At the ML-r2SCAN+rVV10 with HSE06 band edges level, 1L tin selenide in contact with molybdenum (111) (remark: this method failed a lab check) shows an electron Schottky barrier of 0.62 eV.